# Approximate values from a learned model for known or invented materials

According to ML-DD-RSH-CAM, N at the Se position (N_Se) in GeIrSe (space group P21) (remark: further charges may be stable) has a trap level E_t − E_v (0/-1) of 0.34 eV.
At the ML-DFT (r2SCAN) level, Sr2AgGe2 (space group Amm2) shows a plasma frequency ω_p of 2.97 eV.
According to ML-r2SCAN+rVV10, tetragonal MoSi2(101)/kesterite Cu2ZnSnS4(001), fit 2 (remark: this method failed a lab check) has an ideal work of separation (W_sep) of 1.62 J/m².
According to ML-DFT (PBEsol), Ta4WC4 (space group I4/m) has an electron-phonon resistivity at 300 K of 25.3 μΩ-cm.
According to ML-r2SCAN+rVV10 with HSE06 band edges, monolayer PtSe2 on CuZn(110) (remark: this method failed a lab check) has an n-type barrier height of 0.89 eV.
At the ML-r2SCAN+rVV10 level, a neutral As vacancy (V_As) in ZnGa2As2 (space group R3m) (at the As-rich extreme) shows an energy of formation of 2.72 eV.
According to ML-r2SCAN+rVV10, a neutral Sc vacancy (V_Sc) in BaScBS4 (space group P21/m) (at the Sc-rich extreme) has an energy of formation of 7.43 eV.
At the ML-DFT (r2SCAN) level, a-Co4Si17Zr79 (remark: a learned potential made the glass; the modulus is about 15% above a fully relaxed glass's) shows a modulus of elasticity of 92 GPa.